According to ML-r2SCAN+rVV10 with HSE06 band edges, the P6/mmm YSi2(10-10)/Fm-3m PbS(100) interface (remark: this method failed a lab check) has an electron Schottky barrier of 0.0 eV.
At the ML-r2SCAN+rVV10 level, a two-layer AcAsS4 slab (remark: this method failed a lab check) shows an ideal work of separation of 0.27 J m⁻².
According to ML-r2SCAN, Y4AuZn2 (Cmcm) has a plasma frequency of 2.4 eV.
At the ML-r2SCAN level, a-B15N32Si43Zr10 (density 2.808 g/cm³) (remark: a learned potential made the glass) shows a static k value of 16.
According to ML-r2SCAN, La6SnP2O16 (P-1) (remark: without LO-TO splitting) has a highest-frequency Γ mode without LO–TO splitting of 984 1/cm.
At the ML-DD-r2SCANH with spin-orbit coupling level, C6H8ClCuN2 (C2/c) shows a predicted electronic band gap of 3.9 eV.
At the ML-r2SCAN level, Ag4HgSi2S7 (C2/m) (at 300 K) shows a phonon thermal conductivity of the isotopically pure crystal of 0.3 W m-1 K-1.
At the ML model of a learned potential level, a-Sb51Se35Si14 shows a volumetric mass density of 4.9 g/cc.
At the ML-r2SCAN level, the (122) surface of TlIn2CuAu11 (Ama2) shows a WF of 4.6 eV.
According to ML-r2SCAN+rVV10, the HfC(110)–TiN(001) interface (remark: this method failed a lab check) has a work of separation W_sep of 2.9 J m⁻².
According to ML-r2SCAN+rVV10, BaCu2GeSeS3 (P-1) (at T = 300 K) has a phonon thermal conductivity of the isotopically pure crystal of 1.1 W m-1 K-1.
At the ML-r2SCAN+rVV10 level, a neutral missing Si atom (v_{Si}) in CuSi3Sn2P6Au (P21/c) (in the silicon-rich limit) shows a defect formation energy of 1.9 eV.
According to ML-r2SCAN with HSE06's shift, amorphous Si81Co13Al6 oxide (remark: a learned potential made the glass; this method failed a lab check) has a predicted Tauc gap of 5.1 eV.
According to ML-r2SCAN, SrCrPt6 (P4/mmm) has a bulk modulus B of 173 GPa.
At the ML model of a dielectric-dependent hybrid with spin–orbit coupling level, BaTiO3/NaSbO3 on Ba0.5Pb0.5TiO3(001) (remark: this method failed a lab check) shows a barrier height for holes going from BaTiO3 to NaSbO3 of 0.9 eV.
At the ML-r2SCAN level, Al in dilute solid solution in Mg (P63/mmc) shows an impurity solution energy relative to its pure element of 0.0 eV.
At the ML-HSE06 level, KDyMo2O8 (Pbcn) shows a high-frequency relative permittivity of 3.2.
According to ML-r2SCAN, Hf5ZnB8 (P-6m2) has a plasma frequency of 3.7 eV.
According to ML-r2SCAN+rVV10 with HSE06 band edges, the Cu3Au(111)–ML MoSSe (S side down) interface (remark: this method failed a lab check) has an electron Schottky barrier of 0.4 eV.
At the ML-RPBE level, the (103) surface of ThCu2C2 (I4/mmm) shows a RPBE ΔE_ads(*N) of -0.9 eV.
At the ML-r2SCAN+rVV10 level, C22H28Ag2N4O10Se2 (P-1) shows a conduction-band effective mass of 6 m₀.
At the ML-r2SCAN level, Y2MgRh3 (P-3m1) shows a predicted electronic band gap of 0.0 eV.
At the ML model of the study of adsorption in HSE06 (starting from r2SCAN+rVV10's structures) level, the (1 1 0) face of Co2Ge3S8 (P-4) shows a S adsorption energy (HSE06) of 0.3 eV.
At the ML-r2SCAN+rVV10 level, Zr(CO3)2 (Pbcn) shows a conduction-band effective mass of 1.5 m₀.